{"compound": "GaRh₃", "space_group": "#221", "system": "rhodium diffusion via vacancies, path: the easiest", "method": "ML-r2SCAN on a learned potential's paths", "migration barrier [eV]": 1.4}
{"compound": "AlAs0.9375Sb0.0625/In0.375Al0.625As on InP(001)", "method": "ML-HSE06+SOC", "remark": "this method failed a lab check", "barrier height for holes going from AlAs₀.₉₃₇₅Sb₀.₀₆₂₅ to In₀.₃₇₅Al₀.₆₂₅As [eV]": 0.0}
{"compound": "TiSnBi₂", "space_group": "#122", "system": "Vac(Ti)⁰, Ti-rich", "method": "ML-r2SCAN+rVV10", "defect formation energy [eV]": 1.1}
{"compound": "Be3SnBi6MoO22", "space_group": "P-4m2", "method": "ML-r2SCAN", "electron effective mass m* [mₑ]": 0.3}
{"compound": "Ca5MgAl2", "space_group": "I4/mcm", "system": "(211) surface", "method": "ML-r2SCAN", "E_vac − EF [eV]": 2.9}
{"compound": "Y₉Sn₄Se₁₀(010)", "space_group": "#12", "method": "an ML model of the study of adsorption in HSE06 (starting from r2SCAN's structures)", "HSE06 adsorption energy of C [eV]": 3.8}
{"compound": "Ca₂BiInO₆", "space_group": "#148", "method": "ML-r2SCAN", "electron effective mass m* [mₑ]": 0.4}
{"compound": "RaBi₅O₉", "space_group": "#1", "method": "ML-r2SCAN+rVV10", "shear modulus G [GPa]": 22}
{"compound": "KMn₂VGa₃S₈", "space_group": "#10", "method": "ML-r2SCAN+rVV10", "bulk modulus [GPa]": 43}
{"compound": "Hf4Co2Pd5", "space_group": "P2/m", "method": "ML-r2SCAN", "ΔHf [eV per atom]": -0.6}
{"compound": "NaO2", "space_group": "P21/c", "method": "ML-HSE06", "optical dielectric constant": 2.3}
{"compound": "Sr2Si5N8", "space_group": "Cc", "method": "ML-r2SCAN+rVV10", "ΔHf [eV per atom]": -1.5}